Surrogate-model predictions for real and hypothetical materials (not simulated directly):

- a-SiO2/LuZr interface: ML-r²SCAN (remark: a learned potential made the glass) work of separation W_sep without relaxation 3.19 J m⁻²
- a-HfO2/crystalline Nb3ZnN4 interface: ML-r²SCAN (remark: a learned potential made the glass) work of separation W_sep without relaxation 1.96 J m⁻²
- TaOs on amorphous HfSiO4: ML-r²SCAN (remark: a learned potential made the glass) work of separation W_sep without relaxation 2.18 J m⁻²
- V3Ta on amorphous HfO2 with 7 O/nm² between them: ML-r²SCAN (remark: a learned potential made the glass) work of separation W_sep without relaxation 3.13 J m⁻²
- a-SiO2/Ta3Mo interface: ML-r²SCAN (remark: a learned potential made the glass) work of separation W_sep without relaxation 2.41 J m⁻²
- a-SiO2/crystalline NbN interface: ML-r²SCAN (remark: a learned potential made the glass) work of separation W_sep without relaxation 1.10 J m⁻²
- a-HfO2/crystalline Hf3VC4 interface, with 2 O/nm² at the interface: ML-r²SCAN (remark: a learned potential made the glass) work of separation W_sep without relaxation 3.39 J m⁻²
- largely disordered PbMg on amorphous HfO2: ML-r²SCAN (remark: a learned potential made the glass) work of separation W_sep without relaxation 1.77 J m⁻²
- a-ZrO2/crystalline VAlC2 interface: ML-r²SCAN (remark: a learned potential made the glass) work of separation W_sep without relaxation 3.07 J m⁻²
- a-ZrO2/Ca3Ta interface, with 4.5 O/nm² at the interface: ML-r²SCAN (remark: a learned potential made the glass) work of separation W_sep without relaxation 3.58 J m⁻²
- Co3Ag on amorphous HfO2: ML-r²SCAN (remark: a learned potential made the glass) work of separation W_sep without relaxation 0.85 J m⁻²
- a-HfSiO4/crystalline NbTa interface, with 7 O/nm² at the interface: ML-r²SCAN (remark: a learned potential made the glass) work of separation W_sep without relaxation 1.29 J m⁻²
- a-ZrO2/Mg3Ti interface, with 7 O/nm² at the interface: ML-r²SCAN (remark: a learned potential made the glass) work of separation W_sep without relaxation 3.34 J m⁻²
- a-HfSiO4/crystalline Ta3MoC4 interface: ML-r²SCAN (remark: a learned potential made the glass) work of separation W_sep without relaxation 1.17 J m⁻²
- a-SiO2/C3Ru interface: ML-r²SCAN (remark: a learned potential made the glass) work of separation W_sep without relaxation 0.66 J m⁻²
- a-HfO2/Bi3Ti interface, with 4.5 O/nm² at the interface: ML-r²SCAN (remark: a learned potential made the glass) work of separation W_sep without relaxation 2.63 J m⁻²